According to ML-DFT (r2SCAN), Li2CrO4 (Fd-3m) has a hole mass of 2.79 m_e.
At the ML-DFT (r2SCAN) level, LaCuHf2N4 (Cmcm, no. 63) shows a hole mass of 0.89 m_e.